None of the values below was calculated or measured; each is a machine-learned estimate of what the named method would yield. Some random noise has been added.

Evaluating the solute segregation energy (energy with the dopant at its preferred interface site less that with it in the semiconductor) for one tin atom in place of a host Ge atom where ScRu (relaxed from COD 1523180) meets Ge (001) (remark: an idealized interface) with surrogate DFT (r2SCAN) gives -0.64 eV.
For the dopant segregation energy of sulfur substituting for Si at the interface between PdGa (relaxed from COD 8103055) and Si (111) (remark: an idealized interface), surrogate DFT (r2SCAN) yields -2.2 eV.
For reference, the surrogate hybrid DFT (HSE06) pair binding energy (neutral defects, positive = bound) for the Se_S–Bi_S pair in 2H-tungsten disulfide is -0.3 eV.
Within surrogate hybrid DFT (HSE06), the pairing energy (isolated defects minus complex) for neutral pair from neutral constituents for a Hf interstitial defect neighboring a vanadium interstitial defect in cuprite (Cu$_{2}$O) comes to about 1.6 eV.
If surrogate hybrid DFT (HSE06) is used for the Al2SnV cluster in α-Ge (remark: all defects neutral), the resulting overall binding energy is about 1.6 eV.
At the surrogate DFT (r2SCAN) level, the dopant segregation energy for a single silver interstitial at the interface that Ge (001) forms with ScGe (remark: an idealized interface) is -1.07 eV.
Note on the Tl (0001)/B-terminated TaB2 (0001) stack with silicon at an areal density of 12.1 nm^-2 between the layers (remark: not checked against measurements): work of separation with surrogate DFT (r2SCAN) is about 0.6 J/m^2.
Within the surrogate DFT (r2SCAN) approximation, the solute segregation energy (energy with the dopant at its preferred interface site less that with it in the semiconductor) for the Zn_Si substitutional defect at the interface of SiGe (110) with an overlayer of Pt2Si (ThH2 type) (remark: an idealized interface) takes the value -0.6 eV.
Property: interstitial binding energy (relative to the existing neutral cluster and a distant neutral interstitial, positive if bound); system: a monovacancy with four As substituted in its first shell in Si (elemental silicon) after capturing an interstitial hafnium atom; surrogate hybrid DFT (HSE06) value: 1.3 eV.
The interfacial work of separation (both surfaces relaxed, impurity retained by the one that binds it more strongly) that surrogate DFT (r2SCAN) assigns to a film of Au (111) on LiNbO3 (11-20) with sulfur at a dose of 9.8e14 cm^-2 at the interface (remark: not checked against measurements) is about 0.0 J/m^2.
